Machine-learning estimates, not calculations

tin(100)–V-terminated A15-type trivanadium silicide (001) interface; estimated r2SCAN+rVV10 (remark: this method has passed no lab check, and failed one on pairs that react); interfacial cleavage energy: 2.7 J/m2
P42/nmc HfO2(100) on R3m Sb2TeSe2(0001); estimated r2SCAN+rVV10; work of separation (WoS): 0.5 J/m2
cubic MgAu(110)/cubic lanthanum aluminate (110); estimated r2SCAN+rVV10 (remark: this method failed a lab check: work of separation); work of separation (WoS): 1.1 J/m2
P-3m1 Co2AlSi2(0001) on C2/m In2Si2O7(010); estimated r2SCAN+rVV10 (remark: this method failed a lab check: work of separation); work of separation (WoS): 1.9 J/m2